compound & symmetry & functional & bulk modulus [GPa] \\
\hline
CaLa$_5$YGe$_2$Pt & I$\bar{4}$m2 & ML-r²SCAN & 47.8 \\
Mg$_5$Ca & P6/mmm & ML-r²SCAN & 34.1 \\
TbNi₂Be₂C & I4/mmm & ML-r²SCAN & 151 \\
Rh$_7$Cu$_4$La$_8$ & I4/m & ML-r²SCAN & 78 \\
AlZnPSe & P3m1 & ML-r²SCAN+rVV10 & 78 \\
KAlSnSi4Ir2 & P3m1 & ML-r²SCAN+rVV10 & 77 \\
CrSn$_2$O$_7$ & P2$_1$/c & ML-r²SCAN & 51.5 \\
Ag$_2$Al$_3$NaTe$_2$S$_4$ & I$\bar{4}$2d & ML-r²SCAN+rVV10 & 50.1 \\